Estimated by a model fitted to DFT

Crystal & Space group & System & Theory & Remark & Result \\
\hline
tungstenite (WS2) & P63/mmc & C at a site normally held by S directly beside Si substituting for W & estimated HSE06 & shallow levels aren't counted & position of the 0/-1 level above the VBM 0.36 eV \\
Hf0.5Zr0.5O2 in hafnia's polar orthorhombic form, with Hf and Zr in alternate (001) planes & - & single Zr vacancy as a nearest neighbour of the Zr monovacancy & surrogate HSE06 & - & binding energy (attraction positive) for v_Zr(-1) + v_Zr(0) → v_Zr–v_Zr(-1) 1.46 eV \\
monoclinic ZrO2 & P21/c & Ba on Zr's site next to interstitial Ni & estimated HSE06 & - & binding energy of the complex formed via Ba_Zr(-1) + Ni_i(+2) → Ba_Zr–Ni_i(+1) 1.15 eV \\
zinc-blende ZnTe & - & Hf on interstitial sites in the +1 charge state & ML-r2SCAN & - & long-range migration barrier 1.68 eV \\
polar orthorhombic HfO2 & - & Ti_Hf substitution next to an extra, interstitial H atom & ML-HSE06 & - & binding energy (positive if they attract) (Ti_Hf(+1) + H_i(+1) → Ti_Hf–H_i(+2)) 0.15 eV \\
litharge-type SnO & - & Sc_Sn-Li_i pair & estimated HSE06 & - & neutral complex dissociation energy 1.02 eV \\
ZnO & P63mc & Si interstitial, q = 0, wurtzite & ML-estimated HSE06 & - & migration barrier 0.99 eV \\
hexagonal La2O3 & - & nearest-neighbor pair of lithium substituting for lanthanum and hafnium at a lanthanum site & estimated HSE06 & shallow levels aren't counted & transition level above valence band (-1/-3) 5.04 eV \\